Properties predicted by machine learning (not calculations)

With ML-r2SCAN+U shifted to the HSE06 gap, we obtain for RhFeNiO4 (space group P4122, tetragonal) a n_⊥c (λ = 589 nm) of 2.61.
Calculations on NdFrPo2 (space group R-3m, rhombohedral) with ML-r2SCAN+rVV10 shifted to the HSE06 gap yield a n_⊥c (λ = 589 nm) of 3.45.
With ML-r2SCAN shifted to the HSE06 gap, we obtain for MnAg2SiS4 (space group R-3m, rhombohedral) a n_⊥c (λ = 589 nm) of 2.94.
Calculations on Rb3TlW2S8 (space group P-3m1) with ML-r2SCAN+rVV10 shifted to the HSE06 gap yield a n_⊥c (λ = 589 nm) of 2.58.